Formula	Symmetry	Functional	Maximum piezoelectric coupling k² for the thickness mode [%]
SrZrV₂O₈	#119	ML-r2SCAN meta-GGA	0.00
Mg₂SeTe	#115	ML-r2SCAN meta-GGA	1.03
Sr₅MgAl₂O₈F₂	#42	ML-r2SCAN meta-GGA	0.40
Be₂Si₂AsP₃	#5	ML-r2SCAN meta-GGA	0.24
BiSr₂GaO₆	#146	ML-r2SCAN meta-GGA	4.33
LaMoBO₆	#4	ML-r2SCAN meta-GGA	5.77
AgCoRuF₆	#149	ML-r2SCAN+U and HSE06	0.12
Li2HfMgNF11	P21	ML-r2SCAN meta-GGA	0.96
RbCa(SeO₃)F	#189	ML-r2SCAN meta-GGA	0.58
Al₃AgGeSe₂S	#9	ML-r2SCAN meta-GGA	0.63
Be₂Ge₂AsP₃	#5	ML-r2SCAN meta-GGA	0.16
Cu₂GaInSe₂S₂	#5	ML-r2SCAN meta-GGA	0.17
SrLaSbTe	#160	ML-r2SCAN+rVV10 and r2SCAN	0.14
Zn₄CdS₅	#156	ML-r2SCAN+rVV10 and r2SCAN	0.89
KSrP	P-6m2	ML-r2SCAN+rVV10 and r2SCAN	0.77
Ca₃Mo₂O₇	#9	ML-r2SCAN+U and HSE06	0.58
Gd₂Si₂O₇	#96	ML-r2SCAN meta-GGA	0.00
BaSrCdAsP	#36	ML-r2SCAN+rVV10 and r2SCAN	5.41
Cd₂Sn₂SbP₃	#5	ML-r2SCAN+rVV10 and r2SCAN	0.04
AgGa₃P₂Se₂	#115	ML-r2SCAN meta-GGA	0.08
Nb₂O₅	#8	ML-r2SCAN meta-GGA	6.03
Sr4Bi3Se9S	P32	ML-r2SCAN+rVV10 and r2SCAN	2.49
Dy3AuSnS7	P63	ML-r2SCAN meta-GGA	5.72
CuGa3P2Se2	P-4m2	ML-r2SCAN meta-GGA	0.04